Estimated by a model fitted to DFT

When Hf interstitial migration in GaAs (F-43m, no. 216) (zinc-blende, q=0) is calculated with estimated HSE, the migration barrier is 1.77 eV.

When the complex formed by a S substitutional on O and a Zr substitutional on Y in bixbyite Y2O3 is calculated with ML-predicted HSE, the pairing energy (S_O•••• + Zr_Y• → (S_O–Zr_Y)•••••, positive if bound) is -0.78 eV.

When Ga on O's site next to interstitial Cl in Cu2O (Pn-3m) is calculated with ML-HSE, the pairing energy (neutral defects, positive if bound) is 2.45 eV.

We ran surrogate HSE on the complex formed by a C substitutional on Ti and a Zn substitutional on Ti in rutile TiO2 and found that its pairing energy (C_Ti•• + Zn_Ti× → (C_Ti–Zn_Ti)••, positive if bound) is 0.9 eV.